Estimates for ideal, clean interfaces

estimated r2SCAN+rVV10 predicts that TmAu(111) deposited on Cs2O(0001) (remark: this method failed a lab check: work of separation) has a work of interfacial separation of 0.57 J m-2.
estimated r2SCAN+rVV10 predicts that BiInO3(010) deposited on Li2AgSb(110) has a work of interfacial separation of 0.88 J m-2.
estimated r2SCAN+rVV10 predicts that Na(111) deposited on Gd3BiO3(20-1) (remark: this method failed a lab check: work of separation) has a work of interfacial separation of 1.17 J m-2.
estimated r2SCAN+rVV10 predicts that Ag(100) deposited on Nb5Te4(110) has a work of interfacial separation of 1.09 J m-2.
estimated r2SCAN+rVV10 gives TiN(100) deposited on GaP(100) (remark: this method failed a lab check: work of separation) a work of interfacial separation of 0.94 J m-2.
estimated r2SCAN+rVV10 gives Ibam SiSe2(110) on I-42d MgGeAs2(100) a work of interfacial separation of 0.24 J m-2.
estimated r2SCAN+rVV10 gives ThN(111) deposited on Ti3AlN(111) a work of interfacial separation of 3.32 J m-2.
estimated r2SCAN+rVV10 predicts that Ta2Si(101) deposited on LiC(101) (remark: this method failed a lab check: work of separation) has a work of interfacial separation of 1.75 J m-2.